All results below come from a machine-learned surrogate that estimates what the named method would give; none is a calculation or measurement. Some random noise has been added.

In this work, the defect binding energy (pair and separate parts all uncharged, positive means bound) for cubic BN containing the Pt_i defect and one Se atom in place of a host N atom as nearest neighbours at the ML-predicted HSE06 level is about 1.7 eV.
For an interstitial Hf atom directly beside Ti at a site normally held by Hf in monoclinic HfO2, the neutral binding energy (referenced to the two isolated neutral defects, positive if pairing is favoured) expected from ML-predicted HSE06 is 2.5 eV.
For Fe occupying one Al site next to the C_O substitutional defect in Al2O3 (R-3c) (remark: all defects neutral), ML-predicted HSE06 gives the pairwise binding energy as 2.4 eV.
Based on ML-predicted HSE06, the pair binding strength (energy by which the neutral pair lies below its separate neutral constituents) for the 1NN complex of Mn substituting for Si with an extra Ta atom between lattice sites in ZrSiO4 is estimated at 6.5 eV.
